Machine-learning estimates, not calculations

| Formula | Symmetry | Case | Functional | Remark | Result |
|---|---|---|---|---|---|
| beta-gallium oxide | - | Li substituting for Ga neighboring Cu in an interstitial position | surrogate hybrid DFT (HSE06) | shallow levels aren't counted | transition level above valence band (0/-1) 3.01 eV |
| gallium arsenide | - | Cu substituting for Ga neighboring F in an interstitial position | ML-estimated hybrid DFT (HSE06) | - | binding energy (positive if they attract) (Cu_Ga(0) + F_i(-1) → Cu_Ga–F_i(-1)) 0.53 eV |
| monoclinic ZrO2 | P21/c | Ti on Zr's site next to interstitial Ni | ML-hybrid DFT (HSE06) | shallow levels aren't counted | transition level below conduction band (+1/0) 2.11 eV |
| ordered Hf₀.₅Zr₀.₅O₂ | Pc, monoclinic | Ga substituting for Hf neighboring Si substituting for O, chemically ordered alloy | ML-predicted hybrid DFT (HSE06) | - | binding energy (positive if they attract) (between neutral defects) 3.82 eV |
| α-alumina | R3̄c, rhombohedral | Li substituting for Al neighboring P substituting for O | ML-predicted hybrid DFT (HSE06) | shallow levels aren't counted | transition level above valence band (+4/+3) 1.04 eV |
| diamond cubic Si | Fd-3m | Bi on Si's site next to interstitial Na | estimated hybrid DFT (HSE06) | - | binding energy (positive if they attract) (between neutral defects) 0.18 eV |
| anatase titanium dioxide | I4₁/amd, tetragonal | In substituting for Ti neighboring Cu in an interstitial position | surrogate hybrid DFT (HSE06) | - | binding energy (positive if they attract) (Fermi level at the conduction band's bottom) 0.18 eV |
| low quartz (silica) | - | Ga substituting for Si neighboring Zn substituting for Si | surrogate hybrid DFT (HSE06) | - | binding energy (positive if they attract) (Ga_Si(0) + Zn_Si(+1) → Ga_Si–Zn_Si(+1)) 1.12 eV |
| c-boron nitride | - | N antisite on the B site neighboring Zr substituting for B | estimated hybrid DFT (HSE06) | - | binding energy (positive if they attract) (between neutral defects) 2.07 eV |
| monoclinic HfO2 | P21/c | Sr on Hf's site next to interstitial Co | ML-estimated hybrid DFT (HSE06) | - | binding energy (positive if they attract) (Sr_Hf(-2) + Co_i(+1) → Sr_Hf–Co_i(-1)) 0.82 eV |
| zinc-blende CdTe | F-43m | Ag on Cd's site next to Ag on Cd's site | ML-predicted hybrid DFT (HSE06) | - | binding energy (positive if they attract) (Fermi level at mid-gap) -0.28 eV |
| 4H-silicon carbide | - | Sb substituting for Si neighboring Sb substituting for Si | ML-hybrid DFT (HSE06) | shallow levels aren't counted | transition level above valence band (+2/+1) 2.95 eV |
| zinc blende ZnS | F4̄3m, cubic | diffusion of Zn-site Si via Zn vacancies, q=0 | estimated hybrid DFT (HSE06) | - | migration barrier 2.13 eV |
| InGaZnO4 | P2/m | Fe on In's site next to Y on In's site, an ordered alloy | ML-hybrid DFT (HSE06) | - | binding energy (positive if they attract) (Fe_In(+1) + Y_In(0) → Fe_In–Y_In(+1)) 0.17 eV |
| disilicon dinitride oxide | Cmc2₁, orthorhombic | W substituting for Si neighboring Co in an interstitial position | ML-estimated hybrid DFT (HSE06) | - | binding energy (positive if they attract) (W_Si(-1) + Co_i(-1) → W_Si–Co_i(-2)) 0.8 eV |
| wurtzite beryllium oxide | P6₃mc, hexagonal | diffusion of Be-site Sc via Be vacancies, q=-1 | ML-predicted hybrid DFT (HSE06) | - | migration barrier 2.33 eV |
| indium phosphide | - | Ta substituting for In neighboring Be in an interstitial position | ML-estimated hybrid DFT (HSE06) | - | binding energy (positive if they attract) (between neutral defects) 0.58 eV |
| zinc-blende SiGe | F-43m | Ga on Ge's site next to Zn on Si's site, an ordered alloy | ML-predicted hybrid DFT (HSE06) | shallow levels aren't counted | transition level above valence band (-2/-3) 1.05 eV |
| Co | P63/mmc | Lu migration by the vacancy mechanism, hcp, on Co's site, paired with a vacancy of Co | ML-DFT (r2SCAN) | - | migration barrier 1.23 eV |
| zinc oxide | - | diffusion of Zn-site Ti via Zn vacancies, q=0 | surrogate DFT (r2SCAN) | - | migration barrier 1.4 eV |
| magnesium oxide | - | As substituting for O neighboring La substituting for Mg | ML-predicted hybrid DFT (HSE06) | - | binding energy (positive if they attract) (between neutral defects) 4.1 eV |
| cubic yttrium oxide | Ia3̄, cubic | Fe in an interstitial position neighboring K in an interstitial position | ML-predicted hybrid DFT (HSE06) | - | binding energy (positive if they attract) (Fe_i(+2) + K_i(+1) → Fe_i–K_i(+3)) -0.4 eV |
| aluminum nitride | - | Mn substituting for Al neighboring Fe in an interstitial position | ML-predicted hybrid DFT (HSE06) | - | binding energy (positive if they attract) (Mn_Al(+1) + Fe_i(+2) → Mn_Al–Fe_i(+3)) -0.37 eV |
| hexagonal lanthanum oxide | P3̄m1, trigonal | Si substituting for La neighboring N in an interstitial position | ML-estimated hybrid DFT (HSE06) | shallow levels aren't counted | transition level above valence band (+2/0) 2.44 eV |